Wherever a method is named below, the value is a machine-learned estimate of what it would give, not a calculation or measurement. Some random noise has been added.

Going by estimated r2SCAN+rVV10, the work of separation after relaxation for the Rh(001)/MgGa2O4(001) (spinel structure) boundary decorated with 8.7 atoms of Ti per square nanometre (remark: this method failed a lab check: a work of adhesion's change between two substrates) should be 3.6 J/m².
The predicted defect-pair binding energy for β-Ga2O3 with Ni occupying one Ga site sitting right next to an extra Na atom between lattice sites (remark: all defects neutral), using estimated HSE06, is about 0.8 eV.
For reference, the estimated r2SCAN+rVV10 relaxed work of separation for Bi(0001) in contact with Sc2O3(110) (bixbyite structure) across an interface containing 1/2 ML of C (remark: this method failed a lab check: a work of adhesion's change between two substrates) is about 0.3 J/m2.
The estimated HSE06 result for the defect-pair binding energy (all species neutral, positive for attraction) of the O interstitial adjacent to Zn substituting for Ge in SiGe (F-43m) is about 0.7 eV.
Modelling Au(001) bonded to Ru-ended RuSi(111) (caesium chloride structure) with Si at a coverage of 0.82 ML in between (remark: this method has passed no lab check, and failed one on pairs that react) with estimated r2SCAN+rVV10, one finds that the work of adhesion (energy per area to part the interface into relaxed surfaces, leaving the impurity where the energy is lower) is 2.3 J/m2.
